Surrogate-model predictions for possibly hypothetical materials (not calculations).

[ML-DFT-r2SCAN] Ba3Al8SnTe16 [Pc]: shear modulus μ = 12.9 GPa
[ML-DFT-r2SCAN] Na in Ag at 900 K: free energy of grain boundary segregation = -0.23 eV